Estimates for ideal, clean interfaces

[surrogate r2SCAN+rVV10] VB(010) (Cmcm)/InP(100) (F4̄3m) (remark: this method failed a lab check: work of separation): work of separation per unit area = 3.63 J/m²
[surrogate r2SCAN+rVV10] Nb₃S₄(101̄0) (P6₃/m)/CaCN₂(112̄0) (R3̄m) (remark: this method failed a lab check: work of separation): work of separation per unit area = 1.06 J/m²
[surrogate r2SCAN+rVV10] LaGa₂(0001) (P6/mmm)/C(0001) (P6₃/mmc): work of separation per unit area = 1.4 J/m²
[surrogate r2SCAN+rVV10] MgAl₂O₄(001)–Ti(0001) interface (remark: this method failed a lab check: a work of adhesion's change between two substrates): interface separation energy = 1.57 J/m²
[surrogate r2SCAN+rVV10] P6/mmm VB2(10-12) on Fm-3m Rh(100): work of separation per unit area = 5.27 J/m²
[surrogate r2SCAN+rVV10] Ti₃Ge(110) (I4̄)/CoB(001) (Pnma): work of separation per unit area = 4.15 J/m²
[surrogate r2SCAN+rVV10] SrPd₅(101̄0) (P6/mmm)/Dy(0001) (P6₃/mmc): work of separation per unit area = 4.21 J/m²
[surrogate r2SCAN+rVV10] ScS(100) (Fm3̄m)/Cs₂Se₃(010) (Cmc2₁) (remark: this method failed a lab check: work of separation): work of separation per unit area = 0.71 J/m²
[surrogate r2SCAN+rVV10] Nb₃B₄(001) (Immm)/LaMg₂(111) (Fd3̄m): work of separation per unit area = 2.78 J/m²
[surrogate r2SCAN+rVV10] Ti₂O₃(0001) (R3̄c)/WB₂(0001) (P6₃/mmc): work of separation per unit area = 2.89 J/m²
[surrogate r2SCAN+rVV10] Ru(101̄1) (P6₃/mmc)/Xe(110) (Fm3̄m) (remark: this method failed a lab check: work of separation): work of separation per unit area = 0.3 J/m²
[surrogate r2SCAN+rVV10] AlGaAs₂(112) (P4̄m2) [zincblende (110)]/SrHfO₃(001) (Pnma): work of separation per unit area = 1.62 J/m²
[surrogate r2SCAN+rVV10] CdGeAs₂(110) (I4̄2d)/TlBiS₂(101̄4) (R3̄m): work of separation per unit area = 0.65 J/m²
[surrogate r2SCAN+rVV10] P4132 Nb3Al2C(110) on P4/mcc NbTe4(100): work of separation per unit area = 1.75 J/m²
[surrogate r2SCAN+rVV10] CoGe₂(110) (Cmce)/RbDyO₂(0001) (R3̄m) (remark: this method failed a lab check: work of separation): work of separation per unit area = 0.45 J/m²
[surrogate r2SCAN+rVV10] Pt₃Si(111̄) (C2/m)/NiS(101̄1) (R3m): work of separation per unit area = 2.43 J/m²